# Approximate values from a learned model

Task: estimate the ML-r2SCAN result for amorphous N57Al43 oxynitride with 29% N (remark: a learned potential made the glass).
Answer: dielectric constant κ (static) 7.8

Q: What does ML-r2SCAN give for amorphous Zn0.32Al0.26Si0.21In0.21O1.445 (remark: a learned potential made the glass)?
A: The dielectric constant κ (static) is 10.0.

Task: estimate the ML-r2SCAN result for amorphous Ta91Si9 oxide (remark: a learned potential made the glass).
Answer: dielectric constant κ (static) 16.8

Task: estimate the ML-r2SCAN result for amorphous Ge0.21Sb0.33Te0.46 (remark: a learned potential made the glass).
Answer: dielectric constant κ (static) 41.5

Task: estimate the ML-r2SCAN result for amorphous Al0.47Hf0.3Zr0.23O1.765 (remark: a learned potential made the glass).
Answer: dielectric constant κ (static) 15.4

Q: What does ML-r2SCAN give for amorphous Zr0.7Y0.25Si0.05O1.875 (remark: a learned potential made the glass)?
A: The dielectric constant κ (static) is 21.6.

Q: What does ML-r2SCAN give for amorphous Si63Ca25B12 oxynitride with 17% N (remark: a learned potential made the glass)?
A: The dielectric constant κ (static) is 7.01.

Task: estimate the ML-r2SCAN result for amorphous Ti43Pb21Nb19La17 oxide (remark: a learned potential made the glass).
Answer: dielectric constant κ (static) 26.7

Task: estimate the ML-r2SCAN result for amorphous silicon aluminum strontium oxynitride (Al/(Si+Al+Sr) = 0.38, Sr/(Si+Al+Sr) = 0.11, N/(N+O) = 0.27) (remark: a learned potential made the glass).
Answer: dielectric constant κ (static) 7.8

Task: estimate the ML-r2SCAN result for amorphous Hf81B19 oxynitride with 71% N (remark: a learned potential made the glass).
Answer: dielectric constant κ (static) 23.2

Q: What does ML-r2SCAN give for amorphous Zn56Si30Ti14 oxide (remark: a learned potential made the glass)?
A: The dielectric constant κ (static) is 10.8.

Task: estimate the ML-r2SCAN result for amorphous Ga0.32Se0.68 (remark: a learned potential made the glass).
Answer: dielectric constant κ (static) 11.2